Estimates from a network trained on simulations for possibly hypothetical materials (not first-principles results):

ML-r2SCANh predicts that ZnAlCrO₄ in No. 74 has an electronic contribution to the dielectric constant of 3.8.
ML-DFT-HSE06 predicts that GaPO4 in C2221 has an electronic contribution to the dielectric constant of 2.4.
ML-DFT-r2SCAN predicts that SrPr₂Si₂S₈ in No. 9 has a high-frequency dielectric constant ε_∞ (r2SCAN) of 5.3.
ML-DFT-HSE06 gives nickel orthotitanate in No. 227 an electronic contribution to the dielectric constant of 4.6.
ML-DFT-HSE06 predicts that Sc₂Al₂Te₅S in No. 19 has an electronic contribution to the dielectric constant of 7.9.
ML-HSEsol predicts that Cd₄Te₂SeS in No. 115 has an electronic contribution to the dielectric constant of 6.4.
ML-HSE06, on the structure from r2SCAN predicts that BeV₂Fe₄O₁₀ in No. 14 has an electronic contribution to the dielectric constant of 5.7.
ML-r2SCAN0 gives K₂RaTe₄O₂ in No. 62 an electronic contribution to the dielectric constant of 5.1.
ML-r2SCAN and r2SCAN+rVV10 gives SrIn₂Se₂S₂ in No. 66 an electronic contribution to the dielectric constant of 5.6.
ML-DFT-r2SCAN predicts that Y6Al2SiSe14 in P3 has an electronic contribution to the dielectric constant of 7.4.
ML-DFT-r2SCAN gives KLaSnSe₄ in No. 4 a high-frequency dielectric constant ε_∞ (r2SCAN) of 5.4.
ML-DFT-r2SCAN gives Ca₇Cd₄Sb₄Se₅ in No. 166 a high-frequency dielectric constant ε_∞ (r2SCAN) of 8.
ML-r2SCAN+U and HSE06 predicts that MgSn₂F₆ in No. 15 has an electronic contribution to the dielectric constant of 2.8.
ML-DFT-r2SCAN predicts that RuW₁₈S₃₅ in No. 156 has a high-frequency dielectric constant ε_∞ (r2SCAN) of 12.
ML-DFT-r2SCAN gives barium chlorapatite (Ba₅(PO₄)₃Cl) an electronic contribution to the dielectric constant of 2.9.
ML-r2SCAN and r2SCAN+rVV10 gives Ba₂CuTe₃ in No. 12 an electronic contribution to the dielectric constant of 8.
ML-DFT-r2SCAN predicts that SrWON₂ in No. 9 has an electronic contribution to the dielectric constant of 8.
ML-DFT-HSE06 predicts that Tl2CeCu2S4 in C2/m has an electronic contribution to the dielectric constant of 8.0.
ML-DFT-r2SCAN predicts that La₂RhSbO₇ in No. 74 has an electronic contribution to the dielectric constant of 5.4.
ML-DFT-HSE06 predicts that Mg4ZnO5 in Cmcm has an electronic contribution to the dielectric constant of 3.2.
ML-DFT-r2SCAN predicts that Ba₃Ra₉Ti₃SnTe₂₀ in No. 69 has a high-frequency dielectric constant ε_∞ (r2SCAN) of 7.7.
ML-r2SCAN+U and HSE06 gives TaV₂TeO₈ in No. 15 an electronic contribution to the dielectric constant of 5.3.
ML-HSE06, on the structure from r2SCAN+U gives orthorhombic aluminum molybdate an electronic contribution to the dielectric constant of 2.9.
ML-r2SCAN+U and PBEsol+U predicts that Mg3Mn2O7 in I4/mmm has an electronic contribution to the dielectric constant of 6.7.